Estimates for ideal, clean interfaces

cubic SnTe(110)/cubic CdTe(110) / ML-estimated r2SCAN+rVV10 / W_sep: 0.58 J/m^2
Pd(001) on a LaAlO₃(101̄0) substrate / ML-estimated r2SCAN+rVV10 (remark: this method failed a lab check: a work of adhesion's change between two substrates) / W_sep: 1.24 J/m^2
Fm-3m Rb2SnCl6(111) on R3m InSe(0001) / ML-estimated r2SCAN+rVV10 / W_sep: 0.23 J/m^2
P63/mcm Nb5N6(10-10) on I4/mmm Sr4P2O(001) / ML-estimated r2SCAN+rVV10 (remark: this method failed a lab check: work of separation) / W_sep: 1.97 J/m^2
orthorhombic Pt₂Ge₃(001)/tetragonal Zr₂Si(101) / ML-estimated r2SCAN+rVV10 / W_sep: 3.14 J/m^2
I4/m Nb4N5(100) on P63/mmc Zr(10-10) / ML-estimated r2SCAN+rVV10 / W_sep: 3.8 J/m^2
Cmcm ZrGe2(001) on Cmcm La3TaO7(100) / ML-estimated r2SCAN+rVV10 (remark: this method failed a lab check: work of separation) / W_sep: 1.63 J/m^2
orthorhombic SiS₂(110)/tetragonal BaWO₄(112) / ML-estimated r2SCAN+rVV10 / W_sep: 0.24 J/m^2
Cmcm ZrSi2(021) on I41/amd Sn(100) / ML-estimated r2SCAN+rVV10 / W_sep: 1.32 J/m^2
tetragonal Sn(101)/orthorhombic ScSi(111) / ML-estimated r2SCAN+rVV10 / W_sep: 1.51 J/m^2
P41212 Ti5Si4(101) on P4/mbm Mo3B2(100) / ML-estimated r2SCAN+rVV10 / W_sep: 4.92 J/m^2
trigonal La₂O₃(0001)/cubic CaS(100) / ML-estimated r2SCAN+rVV10 / W_sep: 0.73 J/m^2
Rh(111) on AlF3(11−20) (rhombohedral trifluoride structure) / ML-estimated r2SCAN+rVV10 (remark: this method failed a lab check: a work of adhesion's change between two substrates) / W_sep: 0.3 J/m^2
tetragonal VNi₃(101)/tetragonal Sn(100) / ML-estimated r2SCAN+rVV10 / W_sep: 3.41 J/m^2
P63/mmc Mg(0001) on C2/m AlWO4(20-1) / ML-estimated r2SCAN+rVV10 (remark: this method failed a lab check: work of separation) / W_sep: 1.81 J/m^2
rhombohedral Ge₄As₂Te₇(0001)/cubic CdS(111)B / ML-estimated r2SCAN+rVV10 / W_sep: 0.39 J/m^2